1. NaCuPO₄ (P2₁/c): ML-hybrid DFT (HSE06) optical dielectric constant 2.77
2. BaMn(SeO₄)₂ (R-3): ML-hybrid DFT (HSE06) optical dielectric constant 3.01
3. CdPdF4 (P-1): ML-r²SCAN and HSE06 optical dielectric constant 2.84
4. CrLiO₂ (R-3m): ML-PBEsol+U optical dielectric constant 4.91
5. BrIn₅Se₄N₄ (P-42m): ML-DFT (r2SCAN) high-frequency dielectric constant ε∞ (r2SCAN) 6.63
6. Ca₂Mg(BO₃)₂ (C2/m): ML-hybrid DFT (HSE06) optical dielectric constant 2.97
7. Li3GaP2O8 (F222): ML-hybrid DFT (HSE06) optical dielectric constant 2.45
8. Ti₃CuSbIr₂O₁₂ (P2₁): ML-r²SCANh optical dielectric constant 7.04
9. AlB₂P₃ (Imm2): ML-hybrid DFT (HSE06) optical dielectric constant 8.5
10. ZrCO4 (I41/amd): ML-DFT (r2SCAN) high-frequency dielectric constant ε∞ (r2SCAN) 4.06
11. Ag₂TiO₃ (Cmc2₁): ML-DFT (r2SCAN) high-frequency dielectric constant ε∞ (r2SCAN) 5.19
12. TbAgTeS (P21): ML-r²SCAN and r²SCAN+rVV10 optical dielectric constant 8.9